ML estimates for possibly hypothetical materials (not simulated directly).

Calculations on amorphous 54.7SnO<sub>2</sub>-29.1ZnO-8.7Ga<sub>2</sub>O<sub>3</sub>-7.6Al<sub>2</sub>O<sub>3</sub> (mol%) with ML-r2SCAN+rVV10 (remark: a learned potential made the glass) yield an E<sub>form</sub> of -1.93 eV per atom.